Surrogate-model predictions

ML-predicted r2SCAN+rVV10 gives an Ir (111) coating on NbB (010) (remark: this method has passed no lab check, and failed one on pairs that react) a W_sep of 5.48 J/m².
ML-predicted r2SCAN+rVV10 gives SiTe2 (01-11)/CaF2 (110) (remark: this method failed a lab check: work of separation) a W_sep of 0.22 J/m².
ML-predicted r2SCAN+rVV10 gives Pm-3m BaSnO3(100) on R-3m KErS2(10-14) a W_sep of 1.68 J/m².
ML-predicted r2SCAN+rVV10 gives Co2FeAl (110)/SrF2 (110) (remark: this method failed a lab check: work of separation) a W_sep of 0.68 J/m².
ML-predicted r2SCAN+rVV10 gives Hf (10-11)/NbSe2 (0001) a W_sep of 2.96 J/m².
ML-predicted r2SCAN+rVV10 predicts that I4/mmm MoSi2(001) on F-43m InAs(100) (remark: this method failed a lab check: work of separation) has a W_sep of 1.66 J/m².
ML-predicted r2SCAN+rVV10 predicts that P4/mmm BaNb7O9(001) on Fd-3m Ge(100) (remark: this method failed a lab check: work of separation) has a W_sep of 1.45 J/m².
ML-predicted r2SCAN+rVV10 predicts that Ti3AlN (100)/Au (100) has a W_sep of 3.81 J/m².
ML-predicted r2SCAN+rVV10 predicts that Ni3Ge (110)/Hf2S (0001) has a W_sep of 5.18 J/m².
ML-predicted r2SCAN+rVV10 predicts that I-43d Y2C3(110) on P4/mmm CoPt(101) has a W_sep of 2.76 J/m².
ML-predicted r2SCAN+rVV10 gives Bi (0001)/AlSb (111)B (remark: this method failed a lab check: work of separation) a W_sep of 0.43 J/m².
ML-predicted r2SCAN+rVV10 predicts that Cu (100)/Th (110) has a W_sep of 2.65 J/m².
ML-predicted r2SCAN+rVV10 predicts that Fd-3m ZrW2(111) on P6322 Ni3N(0001) has a W_sep of 5.48 J/m².
ML-predicted r2SCAN+rVV10 predicts that P6222 NbSi2(10-10) on Pbam Pb3O4(100) (remark: this method failed a lab check: work of separation) has a W_sep of 2.9 J/m².
ML-predicted r2SCAN+rVV10 predicts that Pm-3m YZn(110) on Cmcm ScSi(010) has a W_sep of 2.03 J/m².
ML-predicted r2SCAN+rVV10 predicts that LaPd3 (111)/CoSi2 (111) has a W_sep of 2.65 J/m².